Rough figures, taken from calculations and perturbed at random

formula & system & functional & result \\
\hline
ferroelectric orthorhombic HfO2 & C_O-Ta_Hf pair & approximate HSE06 & charge-neutral pair binding energy 2.55 eV \\
silicon & interstitial O in the first coordination shell of the Sn-on-Si substitution & approximate HSE06 & binding energy (positive if they attract) (Sn_Si(0) + O_i(0) → Sn_Si–O_i(0)) -0.33 eV \\